Estimates for ideal, clean interfaces

Formula  Method  W_sep [J m-2]
Pm-3m TiRu(111) on Pm-3m FeRh(110)  ML-r2SCAN+rVV10  4.1